Estimated by a model fitted to DFT

cubic TmAu(110) grown on trigonal Sc2C(0001) by ML-estimated r2SCAN+rVV10 → W_sep 2.32 J/m2
Fd-3m LaPt2(110) on P4/mbm V3B2(100) by ML-estimated r2SCAN+rVV10 → W_sep 3.73 J/m2
interface between CuPd(110) and Re-terminated ReB2(0001) by ML-estimated r2SCAN+rVV10 (remark: this method has passed no lab check, and failed one on pairs that react) → W_sep 4.36 J/m2
interface between CuPd(110) and TaSi2(11−21) by ML-estimated r2SCAN+rVV10 (remark: this method has passed no lab check, and failed one on pairs that react) → W_sep 3.69 J/m2
rhombohedral LiPb(01-12) grown on trigonal Ti6O(0001) by ML-estimated r2SCAN+rVV10 → W_sep 2.26 J/m2
tetragonal Hf3Si2(110) grown on tetragonal WSi2(001) by ML-estimated r2SCAN+rVV10 → W_sep 4.29 J/m2
fcc Ag(100) grown on trigonal Te(10-10) by ML-estimated r2SCAN+rVV10 (remark: this method failed a lab check: work of separation) → W_sep 0.98 J/m2
Im-3m Nb(111) on Pnma Fe3C(010) by ML-estimated r2SCAN+rVV10 → W_sep 4.65 J/m2
cubic TbHg(100) grown on tetragonal Nb21S8(110) by ML-estimated r2SCAN+rVV10 → W_sep 3.12 J/m2
Fm-3m YSe(100) on Pm-3m RuAl(110) by ML-estimated r2SCAN+rVV10 → W_sep 2.23 J/m2
rhombohedral CdCN2(01-12) grown on orthorhombic Ta3N5(110) by ML-estimated r2SCAN+rVV10 → W_sep 1.25 J/m2
tetragonal CoPt(101) grown on tetragonal WB(001) by ML-estimated r2SCAN+rVV10 → W_sep 4.45 J/m2